Approximate values from a learned model for known or invented materials

With ML-r2SCAN, we obtain for the (0001) facet of rhombohedral IrCdF6 (R-3) a directionally averaged tensile surface stress of -0.63 N/m.
Calculations on the (01-12) facet of rhombohedral Mg17Ca2 (R-3m) with ML-r2SCAN yield a directionally averaged tensile surface stress of 0.43 N/m.
Calculations on the (112) surface of Y2TiN (Immm) with ML-r2SCAN yield a directionally averaged tensile surface stress of 1.16 N/m.
Calculations on the (1 0 1) facet of tetragonal Y6As5S (I4/mcm) with ML-r2SCAN yield a directionally averaged tensile surface stress of 0.48 N/m.
Calculations on the (0 0 1) facet of tetragonal TbAs4Ru8 (I4/mmm) with ML-r2SCAN yield a directionally averaged tensile surface stress of 1.04 N/m.
With ML-r²SCAN+rVV10, we obtain for the (0 0 1) facet of tetragonal AuCuSrSb2 (P4/nmm) a directionally averaged tensile surface stress of 0.52 N/m.
Calculations on the (10-11) surface of Zr5Sn3C (P63/mcm) with ML-r2SCAN yield a directionally averaged tensile surface stress of 1.34 N/m.
Calculations on the (1 1 0) facet of orthorhombic BeSb2O6 (Pbcn) with ML-r2SCAN yield a directionally averaged tensile surface stress of -0.61 N/m.